# Values estimated by a neural network for possibly hypothetical materials (not calculations)

With ML-r2SCAN+rVV10 with HSE06 band edges, we obtain for a P substitutional on Si in SiSe2 (silicon(IV) selenide) in P2_1/c (remark: further charges may be stable) a transition level below conduction band (+1/0) of 1.54 eV.

With ML-DFT-r2SCAN, we obtain for Hf5Mn7Fe2BP in Amm2 a largest atomic moment of 2.91 μB.

With ML-DFT-r2SCAN, we obtain for ZrIr7 in Fm-3m a reflectance (dip in reflectance) of 59.5 %.

With ML-r2SCAN+U shifted to the HSE06 gap, we obtain for AlTi2O5 in Cmcm a refractive index at long wavelengths of 2.63.

With ML-r2SCAN+rVV10, we obtain for SrAgCrS3 in P2_1/m a cohesive energy with spin-orbit coupling of 4.22 eV/atom.

With ML-r2SCAN+rVV10, we obtain for ThGeH2Br3Cl3 in P2_1/c an electron density of states mass of 14.2 m_e.

Calculations on Rb2LaBiTe4 in P2/m with ML-r2SCAN+rVV10 yield a density of 5.44 g/cm³.

Calculations on KTmO2 in P6_3/mmc with ML-DFT-r2SCAN yield a hole mass (in the ab plane) of 2.37 m_e.